| formula | space group | case | method | remark | result |
|---|---|---|---|---|---|
| GaNb4Te4Se4 | R3m | - | ML-r2SCAN+rVV10 | - | rigidity modulus 30.3 GPa |
| Ba14BeSi3N14 | P3m1 | Li on Be's site, in the growth that favours it most | ML-r2SCAN with HSE06 band edges | further charges may be stable | formation energy ΔE_f with the Fermi level at the center of the bandgap 0.76 eV |
| BAsO3 | Pc | - | ML-r2SCAN+D4 | - | static dielectric constant κ 5.34 |
| AgTaSeO6 | P-31c | - | ML-r2SCAN | - | optical permittivity ε_opt 4.93 |
| La4PtSe2S | P2/m | - | ML-r2SCAN+rVV10 | - | bulk modulus 73 GPa |
| V3Ga5Ni3Ir2Ru7 | P1 | - | ML-r2SCAN | - | rigidity modulus 111 GPa |
| Rh3PdGe4 | Pm | - | ML-r2SCAN | - | rigidity modulus 70 GPa |
| film of orthorhombic SnS (100) on pyrochlore La2Zr2O7 (110) | - | - | ML-r2SCAN+rVV10 with HSE06 band edges | - | valence band lineup (SnS measured from La2Zr2O7) 2.87 eV |
| BaSrAg2Te2F2 | P4mm | La_Ba, growth conditions giving the lowest defect formation energy | ML-r2SCAN with HSE06 band edges | further charges may be stable | formation energy ΔE_f with the Fermi level at the center of the bandgap 0.69 eV |
| a-Zr20.7W6.7Ga4.5O68.2 | - | - | ML-r2SCAN | a learned potential made the glass | total dielectric constant (electronic + ionic) 18.4 |
| β-(InxGa1−x)2O3 (x = 0.25)/β-(InxGa1−x)2O3 (x = 0.125) interface (substrate: β-Ga2O3(001)) | - | - | an ML model of a dielectric-dependent hybrid+SOC | this method failed a lab check | conduction band lineup (β-In0.25Ga1.75O3 measured from β-In0.5Ga1.5O3) 0.17 eV |
| Mn2CrSbO6 | P21/c | (001) surface, from the bulk band edges | ML-HSE06 | - | ionization potential 6.18 eV |
| Li8Hf7N12 | C2/m | - | ML-LDA | - | rigidity modulus 136 GPa |
| TaCr4Al | F-43m | - | ML-PBEsol | - | formation energy -0.07 eV per atom |
| CaCd4PdRh | Cmcm | neutral Vac_Cd, Cd-rich limit | ML-r2SCAN | - | energy of formation 1.22 eV |
| Sr4N2O9 | P-3c1 | - | ML-r2SCAN | - | lattice contribution to the thermal conductivity at room temperature (directional average, single isotope per element, r2SCAN + BTE) 1.01 W/m·K |